Surrogate-model predictions

With estimated HSE06, we obtain for the N_O-C_i complex in rutile GeO2 [P42/mnm] a binding energy (positive if they attract) (between neutral defects) of 2.41 eV.
Calculations on P replacing a Hf atom next to Ta at a Hf site in HfO2 [Pca21] with estimated HSE06 yield an energy released by the reaction P_Hf(-3) + Ta_Hf(-1) → P_Hf–Ta_Hf(-4) of 0.2 eV.
With surrogate HSE06, we obtain for Ag at a site normally held by B immediately neighbouring an interstitial F atom in cubic BN a fixed-charge binding energy for Ag_B(-1) + F_i(-1) → Ag_B–F_i(-2) of 0.58 eV.
Calculations on calcium at a magnesium site paired with nitrogen substituting for oxygen in B1 MgO with ML-HSE06 yield a binding energy associated with Ca_Mg(0) + N_O(+3) → Ca_Mg–N_O(+3) of 0.34 eV.